Values estimated by a neural network for known or invented materials (not first-principles results)

When Ga2Al2Sn (space group I4/mmm, tetragonal) is calculated with ML-r2SCAN, quasi-harmonic to first order, the r2SCAN-calculated average linear thermal expansivity at T = 300 K is 19.6 10⁻⁶/K.
When ScAl7O12 (space group Ima2, orthorhombic) is calculated with ML-r2SCAN, quasi-harmonic to first order, the r2SCAN-calculated average linear thermal expansivity at T = 300 K is 4.9 10⁻⁶/K.
We ran ML-r2SCAN, quasi-harmonic to first order on Rh2AuIn4 (space group Cm, monoclinic) and found that its r2SCAN-calculated average linear thermal expansivity at T = 300 K is 12.9 10⁻⁶/K.
When Cu2GeTeS2 (space group Imm2, orthorhombic) is calculated with ML-r2SCAN meta-GGA, the αV/3 at 300 K is 11.4 10⁻⁶/K.
When Eu3GdV4O16 (space group C222, orthorhombic) is calculated with ML-r2SCAN, quasi-harmonic to first order, the r2SCAN-calculated average linear thermal expansivity at T = 300 K is 4.7 10⁻⁶/K.
When V12Fe2AsRu2Pt2 (space group Cm) is calculated with ML-r2SCAN, quasi-harmonic to first order, the r2SCAN-calculated average linear thermal expansivity at T = 300 K is 7.7 10⁻⁶/K.
When Cs4In3AlSi2P8 (space group P21212) is calculated with ML-r2SCAN+rVV10, quasi-harmonic to first order, the r2SCAN-calculated average linear thermal expansivity at T = 300 K is 14.9 10⁻⁶/K.
We ran ML-r2SCAN, quasi-harmonic to first order on CuGe7Bi3Au21 (space group P63/mmc) and found that its r2SCAN-calculated average linear thermal expansivity at T = 300 K is 16.7 10⁻⁶/K.
When Th2Pd (space group I4/mcm, tetragonal) is calculated with ML-r2SCAN meta-GGA, the αV/3 at 300 K is 10.3 10⁻⁶/K.
When Y2Ge2O7 (space group Fd-3m) is calculated with ML-r2SCAN meta-GGA, the αV/3 at 300 K is 7.3 10⁻⁶/K.
We ran ML-r2SCAN, quasi-harmonic to first order on NaTi2N3 (space group Immm, orthorhombic) and found that its r2SCAN-calculated average linear thermal expansivity at T = 300 K is 10.7 10⁻⁶/K.
When Y14Co3Ni14Pd7Rh (space group P3m1, trigonal) is calculated with ML-r2SCAN, quasi-harmonic to first order, the r2SCAN-calculated average linear thermal expansivity at T = 300 K is 11.7 10⁻⁶/K.